Machine-learning estimates, not calculations

| formula | space group | system | method | remark | result |
|---|---|---|---|---|---|
| wurtzite gallium(III) nitride | - | Sn–Ta complex (SnGa–TaGa) | ML-estimated HSE | - | binding energy (positive if they attract) (Sn_Ga(+1) + Ta_Ga(+2) → Sn_Ga–Ta_Ga(+3)) -0.87 eV |
| CuAu-I ordered InGaAs₂ | - | Hf–Ta complex (HfIn–TaGa), an ordered alloy | ML-HSE | - | binding energy (positive if they attract) (between neutral defects) 0.09 eV |
| rutile SnO2 | P42/mnm | Sc on Sn's site next to interstitial Cu | surrogate HSE | shallow levels aren't counted | transition level above valence band (+2/+1) 0.64 eV |
| hexagonal germanium oxide | - | Lu–Sn complex (LuGe–SnGe) | ML-estimated HSE | - | binding energy (positive if they attract) (Lu_Ge(0) + Sn_Ge(0) → Lu_Ge–Sn_Ge(0)) 0.19 eV |